Rough figures, taken from calculations and perturbed at random.

If you need the Ec − ε(+1/0) for N on the O site paired with Al on the Ge site (N_{O}–Al_{Ge}) in quartz-type germanium(IV) oxide, approximate HSE06 gives about 3.6 eV.
Approximate HSE06 puts the Ec − ε(0/-1) for Si on the As site paired with Be on the Ga site (Si_{As}–Be_{Ga}) in ZB gallium monoarsenide at 1.3 eV.
The approximate HSE06 number for the Ec − ε(0/-1) of Fe on the Ga site paired with B on the Ga site (Fe_{Ga}–B_{Ga}) in wurtzite gallium mononitride is 0.3 eV.
This section concerns La on the Zr site paired with Hf on the Zr site (La_{Zr}–Hf_{Zr}) in m-zirconium(IV) oxide (remark: the host may rearrange around Hf_Zr–La_Zr(+1)), whose Ec − ε(+1/0) in approximate HSE06 is about 4.65 eV.
Density functional theory with approximate HSE06 puts the Ec − ε(-1/-2) for Ca on Ga's site next to N on O's site in β-Ga2O3 (C2/m) at about 1.35 eV.
The short answer is that the approximate HSE06 Ec − ε(+1/0) for a C vacancy paired with S on the C site (V_{C}–S_{C}) in 4H-carborundum is 1.31 eV.
Next is a Zn-on-Ga antisite defect paired with W on the In site (Zn_{Ga}–W_{In}) in indium gallium zinc oxide (P2/m, #10, ordered alloy structure), where approximate HSE06 puts the Ec − ε(+1/0) at about 0.25 eV.
This section concerns N on C's site next to interstitial C in C (Fd-3m), whose Ec − ε(+1/0) in approximate HSE06 is 4.3 eV.
[approximate HSE06] The Ec − ε(+1/0) for As on N's site in wurtzite GaN (P63mc) is 2.82 eV.
